Surrogate-model predictions

silicon, -2 state of C atom at an interstitial site by ML-predicted HSE06 -> migration energy 0.74 eV
α-Al2O3, interstitial Sc atom carrying total charge +3 by surrogate r2SCAN -> migration enthalpy 3.62 eV
zinc-blende ZnSe, Mn in interstitial configuration in the +2 charge state by ML-HSE06 -> migration barrier 0.64 eV
ZnTe, Hf substituting Zn and migrating via a Zn vacancy, q = 0, zinc-blende by ML-estimated r2SCAN -> energy barrier for diffusion (excluding formation) 1.44 eV
LiTaO3, Co_i carrying total charge +3, rhombohedral by ML-HSE06 -> long-range migration barrier 2.26 eV
InGaZnO4 (P2/m), interstitial H diffusion, ordered crystalline, charge -1 by surrogate r2SCAN -> hopping barrier for long-range diffusion 1.04 eV
bulk 2H-WSe2, Ge_int(+2) by surrogate r2SCAN -> energy barrier for diffusion (excluding formation) 1.24 eV
SiC (F-43m), indium migration by the interstitial mechanism, 3C, charge +3 by estimated r2SCAN -> diffusion barrier 3.46 eV